Estimated by a model fitted to DFT

Crystal  Theory  Remark  Work of separation [J/m²]
rhombohedral PtCoO₂(0001)/rhombohedral Bi₄Se₃(0001) interface  estimated r2SCAN+rVV10  -  2.82
I4/mcm Ta2B(101) on Cmcm La3TaO7(001)  estimated r2SCAN+rVV10  this method failed a lab check: work of separation  2.94
cubic Ni(110)/tetragonal NbGa₃(112) interface  estimated r2SCAN+rVV10  -  4.13
trigonal MgCl₂(0001)/rhombohedral YOF(0001) interface  estimated r2SCAN+rVV10  -  0.32